* BaScTe3 (space group C2/m): ML-HSE06 high-frequency dielectric constant 7.99
* Rb2IrH4 (space group P42/mnm): ML-r2SCAN high-frequency dielectric constant 3.07
* Sr3Te2Br2 (space group I213): ML-r2SCAN ε∞ (r2SCAN) 4.33
* InPaO3 (space group Pm-3m): ML-HSE06 high-frequency dielectric constant 5.37
* Rb4BaLiH6IrAu4 (space group P-3m1): ML-r2SCAN high-frequency dielectric constant 4.91
* Ca3Ta2O8 (space group I41/a): ML-HSE06, on the structure from r2SCAN+U high-frequency dielectric constant 3.66
* Ba2LaBiO6 (space group P21/c): ML-r2SCAN+U and HSE06 high-frequency dielectric constant 4.18
* La2FeO(SeO3)2Cl3 (space group P21/m): ML-r2SCAN+U+rVV10 and HSE06 high-frequency dielectric constant 3.78
* ZrTi2O6 (space group P1): ML-r2SCAN ε∞ (r2SCAN) 5.75
* AgLuMo2O8 (space group Pbcn): ML-r2SCAN high-frequency dielectric constant 4.46
* Ag8Sb5As3S16 (space group P4/nmm): ML-r2SCAN and PBEsol+U high-frequency dielectric constant 11.2
* double perovskite NiMnIn2O6: ML-PBEsol+U, on the structure from r2SCAN+U high-frequency dielectric constant 7.42
* Rb2Se3 (space group Cmc21): ML-HSE06 high-frequency dielectric constant 4.66
* Ho2Si2O7 (space group P21/m): ML-HSE06, on the structure from r2SCAN HSE06 electronic dielectric constant 3.01
* SrAs(SeO3)2Cl (space group Cmc21): ML-r2SCAN high-frequency dielectric constant 3.42
* Na2MgHfO4 (space group P2/m): ML-r2SCAN high-frequency dielectric constant 3.28
* BaCr4MoPbO13 (space group Pnma): ML-r2SCAN+U and HSE06 high-frequency dielectric constant 5.02
* SrPtO2 (space group Cmcm): ML-HSE06 high-frequency dielectric constant 4.55
* FeMo2O5 (space group Cmcm): ML-HSE06 high-frequency dielectric constant 6.85
* GeCSeS (space group Pnma): ML-HSE06, on the structure from r2SCAN+rVV10 HSE06 electronic dielectric constant 6.33
* In2MoO6 (space group P42/mnm): ML-HSE06, on the structure from r2SCANh HSE06 electronic dielectric constant 5.22
* YSc4Te6HSe (space group C222): ML-r2SCAN ε∞ (r2SCAN) 10.7
* GaMoSbO6 (space group P42nm): ML-r2SCAN+U and HSE06 high-frequency dielectric constant 4.87
* BaSr3Sn4O12 (space group Pnma): ML-HSE06, on the structure from r2SCAN HSE06 electronic dielectric constant 3.89